Learned estimates of DFT results for real and hypothetical materials (not simulated directly).

With ML-DFT (r2SCAN), we obtain for HfF$_{4}$ (P4$_{2}$/m) (at 300 K) a C$_{V}$/V of 2.92 MJ/(m³ K).
Calculations on SrPF$_{6}$Cl (R3m) (at 300 K) with ML-DFT (r2SCAN) yield a C$_{V}$/V of 1.99 MJ/(m³ K).
Calculations on CsZr11Al3C2 (P4/mmm) with ML-DFT (r2SCAN) yield a total DOS at the Fermi energy of 0.72 per eV per atom.
With ML-DFT (r2SCAN), we obtain for Ga$_{5}$RhY$_{3}$ (P$\bar{6}$2m) an interband ε$_{2}$ at 1.5 eV of 22.4.
Calculations on Si$_{3}$As$_{4}$ (P31c) with ML-DFT (r2SCAN) yield a bulk modulus of 57 GPa.
With ML-DFT (r2SCAN), we obtain for In18GaAg3Au4 (P2) an interband ε$_{2}$ at 1.5 eV of 38.6.
Calculations on Sr2AuPt4Sb3 (P-4m2) with ML-DFT (r2SCAN) yield an interband ε$_{2}$ at 3 eV of 8.7.
With ML-DFT (r2SCAN), we obtain for Rh$_{3}$Mn (P6$_{3}$/mmc) a C11 of 354 GPa.
Calculations on Ca$_{2}$AgK$_{2}$F$_{7}$ (I4/mmm) with ML-DFT (r2SCAN) yield a predicted E$_{g}$^dir of 3.91 eV.
With ML-r2SCAN+rVV10, we obtain for Zr2AsTe2 (R-3m) a C$_{abs}$/V of a small sphere in water (400–700 nm) of 12.8 μm²/μm³.
Calculations on Bi$_{3}$Er$_{2}$Ca$_{35}$Se$_{25}$ (Pm) with ML-r2SCAN+rVV10 yield a total DOS at the Fermi energy calculated with SOC of 0.161 per eV per atom.
Calculations on SnNbRh$_{2}$ (I4/mmm) with ML-DFT (r2SCAN) yield an interband ε$_{2}$ at 0.5 eV of 46.
Calculations on InZn$_{2}$Sc$_{8}$ (C2/m) with ML-DFT (r2SCAN) yield an optical reflectivity R at 550 nm of 51.7 %.
With ML-r2SCAN+rVV10, we obtain for C$_{14}$Br$_{8}$Mn$_{2}$N$_{12}$W (P$\bar{1}$) a Debye temperature θ$_{D}$ of 178 K.
Calculations on Nb$_{2}$CaN$_{2}$ (R$\bar{3}$m) with ML-DFT (r2SCAN) yield a total DOS at the Fermi energy of 0.235 per eV per atom.
With ML-hybrid DFT (HSE06), we obtain for F$_{12}$H$_{14}$N$_{4}$S$_{2}$ (P$\bar{1}$) a predicted E$_{g}$^dir of 6.75 eV.
With ML-r2SCAN+rVV10 with HSE06 band edges, we obtain for lead at the bismuth position in CuBiO$_{2}$ (P2$_{1}$/m) (in the growth that favours it most) (remark: further charges may be stable) an E$_{f}$(q = 0, E$_{F}$ = E$_{VBM}$) of 1.08 eV.
Calculations on BiCr2O4 (I41/a) with ML-DFT (r2SCAN) yield a C12 of 110 GPa.
With ML-DFT (r2SCAN), we obtain for Pd$_{2}$Ca$_{2}$Si (P4/mbm) an optical reflectivity R at 633 nm of 56.8 %.
Calculations on AlTi$_{5}$As$_{3}$ (P6$_{3}$/mcm) with ML-DFT (r2SCAN) yield a Ranganathan–Ostoja-Starzewski anisotropy index of 0.086.
Calculations on CrMgO$_{4}$ (Cmcm) with ML-DFT (r2SCAN) yield an ε$_{ionic}$ of 3.61.
With ML-DFT (r2SCAN), we obtain for Ru$_{5}$Ta$_{6}$Ge (C2/m) a C33 of 375 GPa.
Calculations on Mn$_{3}$Cr (Cm) with ML-DFT (r2SCAN) yield a Fermi-surface rms average of v$_{F}$ of 2.20 ×10⁵ m/s.
With ML-r2SCAN+rVV10, we obtain for CoF$_{5}$ (C2/c) a predicted hydrostatic deformation potential of the lowest direct gap (dE/d ln V) of 0.60 eV.
Calculations on Cr$_{5}$B$_{3}$ (I4/mcm) with ML-DFT (r2SCAN) yield a C44 of 218.1 GPa.
With ML-r2SCAN+rVV10 with HSE06 band edges, we obtain for Fm-3m DyH2(111) on P-4m2 AlGaAs2(001) [zincblende (100)] (remark: this method failed a lab check; 4f levels left out) a hole Schottky barrier of 0.94 eV.
With ML-DFT (r2SCAN), we obtain for Al$_{2}$FrF$_{7}$ (Pnma) a V/N of 13.6 A^3/atom.
With ML-DFT (r2SCAN), we obtain for a neutral Co vacancy in Hf3Co2Ir (P4/mmm) (Co-rich) a total moment difference (final − initial) of -2.72 μB.
Calculations on IrEu$_{4}$O$_{6}$ (R$\bar{3}$c) with ML-DFT (r2SCAN) yield a vibrational free energy at 200 K of 28.1 meV atom⁻¹.
Calculations on SrK$_{2}$Cl$_{4}$ (Pnma) with ML-r2SCAN+rVV10 yield a predicted E$_{g}$^dir of 5.81 eV.
With ML-DFT (r2SCAN), we obtain for IrAg$_{8}$FeAlY$_{4}$ (R$\bar{3}$m) an unscreened plasma energy (minimum over polarisation directions) of 2.85 eV.
With ML-r2SCAN shifted to the HSE06 gap, we obtain for RhScF$_{6}$ (R$\bar{3}$) an E$_{onset}$ (direct absorption, α = 1/μm) of 4.38 eV.